AgInSnTe$_4$ (silver indium tin telluride) in I-4, #82; ML-r2SCAN and r2SCAN+rVV10; normal-incidence reflectance below the band gap 0.283
Ba1 O6 Ru1 Te1 in P312, #149; ML-HSE06; normal-incidence reflectance below the band gap 0.110
CdInAlO$_4$ (cadmium indium aluminum oxide) in Imma, #74; ML-HSE06; normal-incidence reflectance below the band gap 0.099
CaHfNi$_2$Sb$_2$ (calcium hafnium nickel antimonide) in P-4m2, #115; ML-r²SCAN; normal-incidence reflectance below the band gap 0.366
Ta$_2$Ru$_3$Ge$_2$ (tantalum ruthenium germanide) in R3m, #160; ML-HSE06; normal-incidence reflectance below the band gap 0.414
Mn1 S4 Sb8 Se12 in P1, #1; ML-r2SCAN+rVV10 and PBEsol+U; normal-incidence reflectance below the band gap 0.369
Bi$_2$CuTiO$_6$ (bismuth copper titanium oxide) in P2$_1$/c, #14; ML-HSE06; normal-incidence reflectance below the band gap 0.183
Ca2Pb3(AsO4)3Cl in P63/m; ML-HSE06; normal-incidence reflectance below the band gap 0.101